Machine-learning estimates for possibly hypothetical materials.

Al (space group Fm-3m), dilute Si solute
functional: ML-r²SCAN
solution enthalpy referenced to the pure solute element: 0.66 eV

Ir (space group Fm-3m), dilute solid solution of magnesium
functional: ML-r²SCAN
solution enthalpy referenced to the pure solute element: -0.77 eV

α-Ta, dilute solid solution of germanium
functional: ML-r²SCAN
solution enthalpy referenced to the pure solute element: -0.56 eV

V (space group Im-3m), dilute Ba solute
functional: ML-r²SCAN
solution enthalpy referenced to the pure solute element: 5.44 eV

Re (space group P63/mmc), dilute solid solution of indium
functional: ML-r²SCAN
solution enthalpy referenced to the pure solute element: 1.60 eV

body-centered cubic Nb, dilute solid solution of titanium
functional: ML-r²SCAN
solution enthalpy referenced to the pure solute element: 0.20 eV

C (space group P63/mmc), dilute solid solution of tin
functional: ML-r2SCAN+rVV10
solution enthalpy referenced to the pure solute element: 7.28 eV

Sn (space group Fd-3m), dilute solid solution of indium
functional: ML-r²SCAN
solution enthalpy referenced to the pure solute element: 0.20 eV

Ag (space group Fm-3m), dilute La solute
functional: ML-r²SCAN
solution enthalpy referenced to the pure solute element: 0.04 eV

Ti (space group P63/mmc), dilute solid solution of niobium
functional: ML-r²SCAN
solution enthalpy referenced to the pure solute element: 0.39 eV

fcc Cu, dilute solid solution of barium
functional: ML-r²SCAN
solution enthalpy referenced to the pure solute element: 4.31 eV

fcc Pd, dilute solid solution of cobalt
functional: ML-r²SCAN
solution enthalpy referenced to the pure solute element: -0.13 eV